These calculated values have been blurred a little, so none is exact

Task: estimate the approximate r2SCAN result for migration of interstitial Co in C (Fd-3m) (diamond-cubic, charge 0, unpaired electrons: 1).
Answer: migration barrier (in all three dimensions) 0.64 eV